ML estimates for known or invented materials (not first-principles results)

We ran ML-r2SCAN+rVV10 on Nb(110) on Sr-ended SrZrO3(101) (orthorhombic perovskite structure) (remark: this method failed a lab check) and found that its separation work is 1.29 J/m². When Yb2MnS4 (No. 227) is calculated with ML-HSE06, the predicted VBM–CBM gap is 1.53 eV.